Machine-learning estimates, not calculations

compound  space group  system  method  result
zinc-blende Si0.5Ge0.5  #216  F in an interstitial position adjacent to Sb replacing Si, ordered alloy  ML-HSE06  binding energy (positive if they attract) (between neutral defects) 1.5 eV
tetragonal rutile stannic oxide  -  Cu in an interstitial position adjacent to Nb replacing Sn  ML-predicted HSE06  binding energy (positive if they attract) (Nb_Sn(+1) + Cu_i(+1) → Nb_Sn–Cu_i(+2)) -0.1 eV